Crystal & Space group & Theory & Modulus of rigidity (G) [GPa] \\
\hline
Cs2Y4Ag3Se3 & Cmcm & ML-r2SCAN+rVV10 & 17.6 \\
PdAl$_6$LiCs$_2$C$_8$ & P4/nmm, no. 129 & ML-r2SCAN+rVV10 & 42.6 \\
YMg6V2 & P4/mmm & ML-r2SCAN+rVV10 & 29.8 \\
Ni$_5$W$_7$ & P4/mmm, no. 123 & ML-r2SCAN & 124 \\
SnIn$_4$Te$_3$ & Pm-3m, no. 221 & ML-r2SCAN & 19.6 \\
As$_3$Ca$_2$S & P-3m1, no. 164 & ML-r2SCAN & 28.9 \\
ZrMn(VO4)2 & P21/m & ML-r2SCAN+U & 43.8 \\
W$_4$MnZnO$_8$ & F-43m, no. 216 & ML-r2SCAN+U & 47.3 \\
Ti3SbS & Pm-3m & ML-r2SCAN & 50 \\
Zn$_2$Ca$_2$Sb$_3$ & C2/m, no. 12 & ML-r2SCAN+rVV10 & 27.7 \\
TiCu2Zn4 & Cmmm & ML-r2SCAN & 50 \\
SiSnTeS$_2$ & P2$_1$/m, no. 11 & ML-r2SCAN+rVV10 & 9.9 \\
Ba24Zr5ReO36 & P-3 & ML-r2SCAN & 37.7 \\
KCu4Ag4F22 & R-3 & ML-r2SCAN & 29.4 \\
W$_{31}$O$_{48}$Te & R3, no. 146 & ML-r2SCAN+U & 68 \\
Sb$_4$Te$_2$O & R-3m, no. 166 & ML-r2SCAN+rVV10 & 21.6 \\
Ti$_3$Mg & Pmmn, no. 59 & ML-r2SCAN & 44.1 \\
YSc2AlFe11Ge5B & I4/mmm & ML-r2SCAN & 59 \\
Rh$_2$Cr$_3$O$_{12}$ & P2$_1$/c, no. 14 & ML-r2SCAN+U & 32.9 \\
NiZnCsF$_6$ & C2/c, no. 15 & ML-r2SCAN+U & 16.6 \\
CdHg$_2$ & I4/mmm, no. 139 & ML-r2SCAN & 7.7 \\
rubidium molybdate & C2/m, no. 12 & ML-r2SCAN+rVV10 & 12.0 \\
GaAu$_3$Ba$_2$Sr$_2$O$_9$ & Ima2, no. 46 & ML-r2SCAN & 40.3 \\
IrPdSr$_2$Sb$_2$ & P-6m2, no. 187 & ML-r2SCAN+rVV10 & 27.3 \\
LaScO3 & R3 & ML-PBEsol & 57 \\
CeSrAs$_2$ & R3, no. 146 & ML-r2SCAN+rVV10 & 34.1 \\
ErHS & P-6m2, no. 187 & ML-r2SCAN+rVV10 & 85 \\
MoZrCa$_2$O$_6$ & P2$_1$/c, no. 14 & ML-r2SCAN+U & 85 \\
AgTlF$_4$ & Cmmm, no. 65 & ML-r2SCAN & 12.0 \\
AgSr$_2$Ge & Fm-3m, no. 225 & ML-LDA & 22.4 \\
Pt$_2$ZrB & P6$_2$22, no. 180 & ML-r2SCAN & 71 \\
Ta$_{13}$HfNaB$_4$ & I4mm, no. 107 & ML-r2SCAN & 63 \\